Machine-learning estimates, not calculations

We ran surrogate r2SCAN+rVV10 on PrH$_2$ (110) deposited on La$_2$Si$_2$O$_7$ (011) (remark: this method failed a lab check: work of separation) and found that its work of separation W$_{sep}$ is 1.2 J/m².
When Be (0001)/CaSnO$_3$ (001) (orthorhombic perovskite structure) is calculated with surrogate r2SCAN+rVV10 (remark: this method failed a lab check: a work of adhesion's change between two substrates), the work of separation W$_{sep}$ is 2.6 J/m².
We ran surrogate r2SCAN+rVV10 on cubic CsPbBr$_3$ (110) deposited on MoSe$_2$ (0001) and found that its work of separation W$_{sep}$ is 0.2 J/m².
When Fd-3m HfW2(110) on Pnnm Zr2Se(100) is calculated with surrogate r2SCAN+rVV10, the work of separation W$_{sep}$ is 2.9 J/m².
We ran surrogate r2SCAN+rVV10 on Pm-3m LaSn3(100) on P6/mmm ZrB2(10-11) and found that its work of separation W$_{sep}$ is 2.1 J/m².
We ran surrogate r2SCAN+rVV10 on P21/c TlAsS2(001) on P-43m Cu3TaTe4(100) and found that its work of separation W$_{sep}$ is 0.7 J/m².
When Ce (001)/Al-ended V$_2$AlC (0001) (211 MAX structure) is calculated with surrogate r2SCAN+rVV10 (remark: this method has passed no lab check, and failed one on pairs that react), the work of separation W$_{sep}$ is 2.6 J/m².
When PtGe$_2$ (101) deposited on CuInO$_2$ (01$\bar{1}$2) is calculated with surrogate r2SCAN+rVV10 (remark: this method failed a lab check: work of separation), the work of separation W$_{sep}$ is 1.3 J/m².
When Pm-3m RuAl(100) on P-3m1 SrMg2Bi2(0001) is calculated with surrogate r2SCAN+rVV10 (remark: this method failed a lab check: work of separation), the work of separation W$_{sep}$ is 2.9 J/m².
When I-42m V3S(100) on C2/m Ni3Sn4(100) is calculated with surrogate r2SCAN+rVV10, the work of separation W$_{sep}$ is 3 J/m².
When MgF$_2$ (101) deposited on AgGaSe$_2$ (101) is calculated with surrogate r2SCAN+rVV10, the work of separation W$_{sep}$ is 0.3 J/m².
When Ir (001)/B-ended MgB$_2$ (10$\bar{1}$4) (aluminium diboride structure) is calculated with surrogate r2SCAN+rVV10 (remark: this method has passed no lab check, and failed one on pairs that react), the work of separation W$_{sep}$ is 4.2 J/m².
We ran surrogate r2SCAN+rVV10 on Pnma SrHfO3(010) on Pbam Ca2SnO4(111) and found that its work of separation W$_{sep}$ is 1.5 J/m².
We ran surrogate r2SCAN+rVV10 on YCu$_5$ (10$\bar{1}$0) deposited on SrSn (001) and found that its work of separation W$_{sep}$ is 1.6 J/m².
When Al (001)/TiB (101) (FeB structure) is calculated with surrogate r2SCAN+rVV10 (remark: this method has passed no lab check, and failed one on pairs that react), the work of separation W$_{sep}$ is 3.3 J/m².
When AuSn$_4$ (110) deposited on LaPt$_2$ (111) is calculated with surrogate r2SCAN+rVV10, the work of separation W$_{sep}$ is 2.4 J/m².